A fitted model's guesses for possibly hypothetical materials

Ag₂SiSeS₂ (space group Cmc2₁), S-on-Ag antisite defect, under the most favorable growth conditions for the defect by ML-r2SCAN+rVV10 with HSE06 band edges (remark: further charges may be stable) -> ΔEf(q = -1) with the Fermi energy at the VBM 2.1 eV
Ba₃Y₂O₆ (space group I4/mmm), Ba vacancy, under the most favorable growth conditions for the defect by ML-r2SCAN with HSE06 band edges (remark: further charges may be stable) -> ΔEf(q = -1) with the Fermi energy at the VBM 3.7 eV
BaGa4O7 (space group Pmn21), Ba vacancy, in the growth that favours it most by ML-r2SCAN with HSE06 band edges (remark: further charges may be stable) -> ΔEf(q = -1) with the Fermi energy at the VBM 5.9 eV
Mg₂Ti₃O₈ (space group C2/m), native Ti interstitial, under the most favorable growth conditions for the defect by ML-r2SCAN with HSE06 band edges (remark: further charges may be stable) -> ΔEf(q = -1) with the Fermi energy at the VBM 6.9 eV